Surrogate-model predictions

compound  space group  case  functional  migration barrier [eV]
polar orthorhombic HfO2  Pca2_1  Ag hopping between interstitial positions, doubly positive  ML-r2SCAN  1.71
zinc-blende ZnS  F-43m  Ga–vacancy pair moving on the S sublattice, triply positive  ML-r2SCAN  1.9
Cu2O  Pn-3m  Pt migration by the interstitial mechanism, cuprite, charge +1  ML-predicted HSE06  0.88
zinc-blende BAs  F-43m  Ta–vacancy pair moving on the B sublattice, triply negative  ML-estimated r2SCAN  3.68